GaPO₄ [P1]
functional: ML-r2SCAN, quasi-harmonic to first order
r2SCAN-calculated average linear thermal expansivity at room temperature: 7.5 ×10⁻⁶ K⁻¹

TaTi₇C₈ [Fm3̄m]
functional: ML-r2SCAN
direction-averaged coefficient of linear thermal expansion (CLTE) at room temperature: 5.9 ×10⁻⁶ K⁻¹

Te₄W₅S₄ [Pc]
functional: ML-r2SCAN, quasi-harmonic to first order
r2SCAN-calculated average linear thermal expansivity at room temperature: 8.5 ×10⁻⁶ K⁻¹

CaGa2Si2 [P-3m1]
functional: ML-r2SCAN
direction-averaged coefficient of linear thermal expansion (CLTE) at room temperature: 12.3 ×10⁻⁶ K⁻¹